Output of a DFT surrogate for real and hypothetical materials (not simulated directly).

Rh2P on 3C-SiC(110) by ML-r2SCAN -> interface energy 1.86 J/m²
ScH2/InGaAs2(001) Schottky junction by ML-r2SCAN -> interface energy -0.01 J/m²